Properties predicted by machine learning for real and hypothetical materials (not calculations).

When Cr3Pt4 [I4/mmm] is calculated with ML-DFT-r2SCAN, the ΔH_f is -0.35 eV/atom.
We ran ML-DFT-r2SCAN on Sr2Ag2BiMoO8 [P2] and found that its ΔH_f is -1.82 eV/atom.
We ran ML-DFT-r2SCAN on RhPtCuSn [F-43m] and found that its ΔH_f is -0.32 eV/atom.
When Mg8Pt2Ge [Immm] is calculated with ML-DFT-r2SCAN, the ΔH_f is -0.47 eV/atom.
When ZnAl2SnN4 [Pmn2_1] is calculated with ML-r2SCAN+rVV10, the ΔH_f is -0.92 eV/atom.
When Tb2FeCoGe2Au2 [Cmcm] is calculated with ML-DFT-r2SCAN, the ΔH_f is -0.57 eV/atom.
When NbRh6Be5 [Immm] is calculated with ML-DFT-r2SCAN, the ΔH_f is -0.69 eV/atom.
We ran ML-DFT-r2SCAN on Hf2In3Si4 [Pbcn] and found that its ΔH_f is -0.22 eV/atom.
When BaTiV2O8 [C2/m] is calculated with ML-DFT-r2SCAN, the ΔH_f is -2.98 eV/atom.
When Li4O [P-3m1] is calculated with ML-DFT-r2SCAN, the ΔH_f is -1.10 eV/atom.
When Mn2ZnIn [I4/mmm] is calculated with ML-DFT-r2SCAN, the ΔH_f is -0.04 eV/atom.
We ran ML-r2SCAN+rVV10 on Na4TeCl2 [I-42d] and found that its ΔH_f is -1.61 eV/atom.
We ran ML-DFT-r2SCAN on MoZr2V3N3 [P4/nmm] and found that its ΔH_f is -1.29 eV/atom.
We ran ML-r2SCAN+rVV10 on NaGa(CrO4)2 [P-421m] and found that its ΔH_f is -1.92 eV/atom.
When Ba6Mg6Cd5Sb11P3 [P-6m2] is calculated with ML-r2SCAN+rVV10, the ΔH_f is -0.82 eV/atom.
We ran ML-DFT-r2SCAN on Mn2GaSi [P4/mmm] and found that its ΔH_f is -0.21 eV/atom.